Neural-network predictions

CuGaY4S8 (copper gallium yttrium sulfide) [No. 216]; ML-r2SCAN and PBEsol+U; maximum longitudinal piezoelectric voltage coefficient: 22 mV m/N
CaHf(NO4)2 [No. 5]; ML-r²SCAN; maximum longitudinal piezoelectric voltage coefficient: 48 mV m/N
ordered CuGa0.5Al0.5SeO [No. 5]; ML-r²SCAN; maximum longitudinal piezoelectric voltage coefficient: 31 mV m/N
SrAlH5 (strontium aluminum hydride) [No. 33]; ML-r²SCAN; maximum longitudinal piezoelectric voltage coefficient: 120 mV m/N
Ba4Zr4O11 [P1]; ML-r²SCAN; maximum longitudinal piezoelectric voltage coefficient: 19 mV m/N
SnTiSiTe4 [No. 8]; ML-r2SCAN and PBEsol+U; maximum longitudinal piezoelectric voltage coefficient: 94 mV m/N
In2TeSe2 [I41md]; ML-r²SCAN; maximum longitudinal piezoelectric voltage coefficient: 73 mV m/N
CdIn8Ge3Te3S4 [No. 122]; ML-r2SCAN+rVV10 and r2SCAN; maximum longitudinal piezoelectric voltage coefficient: 27 mV m/N
AcGa3O6 (actinium gallium oxide) [No. 8]; ML-r²SCAN; maximum longitudinal piezoelectric voltage coefficient: 115 mV m/N
Na3AlZn7CdS11 [No. 4]; ML-r²SCAN; maximum longitudinal piezoelectric voltage coefficient: 58 mV m/N
NiBCr4S8 [F-43m]; ML-r2SCAN and PBEsol+U; maximum longitudinal piezoelectric voltage coefficient: 9 mV m/N
ZnGaPS [No. 160]; ML-r²SCAN; maximum longitudinal piezoelectric voltage coefficient: 7 mV m/N
Ru11HIO47 [No. 1]; ML-r²SCAN; maximum longitudinal piezoelectric voltage coefficient: 159 mV m/N
BeZnSi2As4 [I-4]; ML-r²SCAN; maximum longitudinal piezoelectric voltage coefficient: 11 mV m/N
BiYTe3 (bismuth yttrium telluride) [No. 160]; ML-r2SCAN+rVV10 and r2SCAN; maximum longitudinal piezoelectric voltage coefficient: 117 mV m/N
AgAlGeSe4 [No. 82]; ML-r2SCAN+rVV10 and r2SCAN; maximum longitudinal piezoelectric voltage coefficient: 37 mV m/N